Machine-learning estimates, not calculations

{"compound": "Fm-3m YH2(111) on F-43m GaN(100)", "method": "estimated r2SCAN+rVV10", "remark": "this method failed a lab check: work of separation", "ideal work of separation (W_sep) [J/m²]": 3.18}
{"compound": "tetragonal Ta3B2(100) on a WC-type MoP(10-11) substrate", "method": "estimated r2SCAN+rVV10", "ideal work of separation (W_sep) [J/m²]": 4.31}
{"compound": "cubic Fe3O4(111) on a hexagonal TaB2(0001) substrate", "method": "estimated r2SCAN+rVV10", "ideal work of separation (W_sep) [J/m²]": 3.28}
{"compound": "trigonal SnSe2(0001) on a tetragonal Sr4As2O(001) substrate", "method": "estimated r2SCAN+rVV10", "ideal work of separation (W_sep) [J/m²]": 0.73}
{"compound": "orthorhombic VB(111) on a hexagonal Mn5Ge3(10-10) substrate", "method": "estimated r2SCAN+rVV10", "ideal work of separation (W_sep) [J/m²]": 3.34}
{"compound": "hexagonal WC(10-10) on a cubic LaRh2(111) substrate", "method": "estimated r2SCAN+rVV10", "ideal work of separation (W_sep) [J/m²]": 3.75}
{"compound": "cubic SrTiO3(100) on a tetragonal Cu2CdSnS4(001) substrate", "method": "estimated r2SCAN+rVV10", "ideal work of separation (W_sep) [J/m²]": 0.84}
{"compound": "Pm-3m TiRu(100) on Pnnm FeAs2(010)", "method": "estimated r2SCAN+rVV10", "remark": "this method failed a lab check: work of separation", "ideal work of separation (W_sep) [J/m²]": 3.29}
{"compound": "rhombohedral Te4O9(0001) on a SnSe(100) (Pnma) substrate", "method": "estimated r2SCAN+rVV10", "ideal work of separation (W_sep) [J/m²]": 0.37}
{"compound": "Fd-3m LaNi2(100) on P4/nmm Ta2Se(001)", "method": "estimated r2SCAN+rVV10", "ideal work of separation (W_sep) [J/m²]": 1.25}
{"compound": "orthorhombic Bi2TeO6(010) on a tetragonal Si3Ge(110) [diamond structure (100)] substrate", "method": "estimated r2SCAN+rVV10", "ideal work of separation (W_sep) [J/m²]": 3.06}
{"compound": "rhombohedral Ni3S2(21-31) on a tetragonal FePt(101) substrate", "method": "estimated r2SCAN+rVV10", "ideal work of separation (W_sep) [J/m²]": 2.05}
{"compound": "cubic TiNiSn(110) on an orthorhombic PbZrO3(100) substrate", "method": "estimated r2SCAN+rVV10", "ideal work of separation (W_sep) [J/m²]": 1.32}
{"compound": "orthorhombic YGe(001) on a monoclinic ZrSe3(001) substrate", "method": "estimated r2SCAN+rVV10", "remark": "this method failed a lab check: work of separation", "ideal work of separation (W_sep) [J/m²]": 1.17}
{"compound": "cubic LaZn(110) on a cubic TaC(100) substrate", "method": "estimated r2SCAN+rVV10", "ideal work of separation (W_sep) [J/m²]": 2.25}
{"compound": "Sr(001)–BaWO4(001) interface", "method": "estimated r2SCAN+rVV10", "remark": "this method failed a lab check: a work of adhesion's change between two substrates", "separation work [J/m²]": 0.79}
{"compound": "Fd-3m TiW(110) [bcc (110)] on Pnma ThS2(100)", "method": "estimated r2SCAN+rVV10", "remark": "this method failed a lab check: work of separation", "ideal work of separation (W_sep) [J/m²]": 2.43}
{"compound": "monoclinic NbSb2(001) on a tetragonal Tb2O2Te(103) substrate", "method": "estimated r2SCAN+rVV10", "remark": "this method failed a lab check: work of separation", "ideal work of separation (W_sep) [J/m²]": 1.39}
{"compound": "cubic CoSi2(110) on a tetragonal SnO2(110) substrate", "method": "estimated r2SCAN+rVV10", "remark": "this method failed a lab check: work of separation", "ideal work of separation (W_sep) [J/m²]": 2.1}
{"compound": "hexagonal MoS2(0001) on a trigonal ZrS2(0001) substrate", "method": "estimated r2SCAN+rVV10", "ideal work of separation (W_sep) [J/m²]": 0.29}
{"compound": "hexagonal Ti(10-11) on a hexagonal Ho(10-10) substrate", "method": "estimated r2SCAN+rVV10", "ideal work of separation (W_sep) [J/m²]": 3.16}
{"compound": "Pm-3m FeRh(110) on P4/nmm ZrSiSe(001)", "method": "estimated r2SCAN+rVV10", "ideal work of separation (W_sep) [J/m²]": 1.5}
{"compound": "Cu3Au(111)–C-terminated W2C(110) interface", "method": "estimated r2SCAN+rVV10", "remark": "this method has passed no lab check, and failed one on pairs that react", "separation work [J/m²]": 2.69}
{"compound": "Pd(111)–CaF2(111) interface", "method": "estimated r2SCAN+rVV10", "remark": "this method failed a lab check: a work of adhesion's change between two substrates", "separation work [J/m²]": 0.57}